Neural-network predictions for possibly hypothetical materials

[ML-r2SCAN+rVV10] glassy La43Se14S43 (at.%) (remark: a learned potential made the glass): average bond length = 2.729 angstrom
[ML-r2SCAN+rVV10] amorphous Ge36In7Se57 (remark: a learned potential made the glass): average bond length = 2.493 angstrom
[ML-r2SCAN+rVV10] glassy (HfO2)0.81(Nb2O5)0.19 (remark: a learned potential made the glass): average bond length = 2.070 angstrom
[ML-r²SCAN] amorphous Co65Al16Sb19 (remark: a learned potential made the glass): average bond length = 2.610 angstrom
[ML-r2SCAN+rVV10] glassy (SiO2)0.742(La2O3)0.239(Al2O3)0.019 (remark: a learned potential made the glass): average bond length = 2.100 angstrom
[ML-r2SCAN+rVV10] glassy (Ta2O5)0.63(Al2O3)0.37 (remark: a learned potential made the glass): average bond length = 1.904 angstrom
[ML-r2SCAN+rVV10] glassy (SiO2)0.602(Al2O3)0.205(CaO)0.193 (remark: a learned potential made the glass): average bond length = 1.853 angstrom
[ML-r2SCAN+rVV10] glassy (BaO)0.675(Ta2O5)0.117(Y2O3)0.11(SiO2)0.098 (remark: a learned potential made the glass): average bond length = 2.477 angstrom
[ML-r²SCAN] amorphous Co38Ni40B22 (remark: a learned potential made the glass): average bond length = 2.378 angstrom
[ML-r2SCAN+rVV10] amorphous Y71Hf29 oxynitride with 12% N (remark: a learned potential made the glass): average bond length = 2.244 angstrom
[ML-r2SCAN+rVV10] glassy Ga18Sb47Te29Se6 (at.%) (remark: a learned potential made the glass): average bond length = 2.774 angstrom
[ML-r2SCAN+rVV10] glassy (SiO2)0.687(La2O3)0.205(ZrO2)0.108 (remark: a learned potential made the glass): average bond length = 2.093 angstrom
[ML-r2SCAN+rVV10] amorphous Ti97Si3 oxynitride with 23% N (remark: a learned potential made the glass): average bond length = 1.976 angstrom
[ML-r2SCAN+rVV10] glassy Si0.96Y0.04O0.574N0.937 (remark: a learned potential made the glass): average bond length = 1.744 angstrom
[ML-r2SCAN+rVV10] glassy (Ta2O5)0.351(SiO2)0.649 (remark: a learned potential made the glass): average bond length = 1.805 angstrom
[ML-r2SCAN+rVV10] amorphous Al54Si46 oxynitride with 22% N (remark: a learned potential made the glass): average bond length = 1.754 angstrom
[ML-r2SCAN+rVV10] amorphous Bi60S24Nb16 oxide (remark: a learned potential made the glass): average bond length = 2.143 angstrom
[ML-r2SCAN+rVV10] glassy B0.67La0.33O0.644N0.571 (remark: a learned potential made the glass): average bond length = 2.043 angstrom
[ML-r2SCAN+rVV10] glassy Ge37As14Te32Se17 (at.%) (remark: a learned potential made the glass): average bond length = 2.562 angstrom
[ML-r2SCAN+rVV10] amorphous W53Al18Ge16Si13 oxide (remark: a learned potential made the glass): average bond length = 1.786 angstrom
[ML-r2SCAN+rVV10] glassy Al0.57Si0.43O1.063N0.434 (remark: a learned potential made the glass): average bond length = 1.767 angstrom
[ML-r2SCAN+rVV10] glassy (La2O3)0.508(TiO2)0.292(ZrO2)0.169(Ta2O5)0.031 (remark: a learned potential made the glass): average bond length = 2.346 angstrom
[ML-r2SCAN+rVV10] glassy Sn32In11Se57 (at.%) (remark: a learned potential made the glass): average bond length = 2.686 angstrom
[ML-r2SCAN+rVV10] glassy (SnO2)0.46(SiO2)0.31(ZnO)0.23 (remark: a learned potential made the glass): average bond length = 1.933 angstrom